Compound  Symmetry  Case  Functional  Result
monoclinic ZrIn<sub>4</sub>SbAs<sub>3</sub>Pb<sub>3</sub>O<sub>24</sub>  No. 9  -  ML-DFT (r2SCAN)  average LTC at 300 K excluding isotope scattering, from r2SCAN Boltzmann transport calculations 2.76 W/mK
orthorhombic BaMg<sub>2</sub>Si<sub>2</sub>TeS<sub>2</sub>  No. 62  temperature: 300  ML-r²SCAN+rVV10  average LTC at 300 K excluding isotope scattering, from r2SCAN Boltzmann transport calculations 2.27 W/mK
hexagonal NaSrP  No. 189  at 300 K  ML-r²SCAN+rVV10  isotope-pure lattice thermal conductivity (LTC) 3.3 W/mK
orthorhombic Cs<sub>3</sub>KGa<sub>4</sub>O<sub>8</sub>  No. 19  temperature: 300  ML-r²SCAN+rVV10  average LTC at 300 K excluding isotope scattering, from r2SCAN Boltzmann transport calculations 0.97 W/mK
tetragonal RbTi<sub>2</sub>N<sub>3</sub>  No. 139  temperature: 300  ML-DFT (r2SCAN)  average LTC at 300 K excluding isotope scattering, from r2SCAN Boltzmann transport calculations 15.4 W/mK
orthorhombic KLiBaMgP<sub>2</sub>  No. 51  -  ML-r²SCAN+rVV10  average LTC at 300 K excluding isotope scattering, from r2SCAN Boltzmann transport calculations 2.64 W/mK
hexagonal YScO<sub>3</sub>  No. 194  at 300 K  ML-DFT (r2SCAN)  isotope-pure lattice thermal conductivity (LTC) 11.3 W/mK
rhombohedral Mn<sub>2</sub>CrTaO<sub>6</sub>  No. 146  at 300 K  ML-r²SCAN+U  isotope-pure lattice thermal conductivity (LTC) 6.4 W/mK